Properties predicted by machine learning (not calculations).

AlIn2 (space group Fddd, No. 70) by ML-r2SCAN, quasi-harmonic to first order → r²SCAN orientation-averaged coefficient of linear thermal expansion at 300 K 23.4 ppm/°C